monolayer SnO on Cu3Au(111)
functional: ML-r2SCAN+rVV10 with HSE06 band edges
remark: this method failed a lab check
n-type Schottky barrier: 1.48 eV